1. La4N5 (Pbam), vacancy-mediated La self-diffusion, path: the easiest: ML-r2SCAN on a learned potential's paths migration barrier 1.44 eV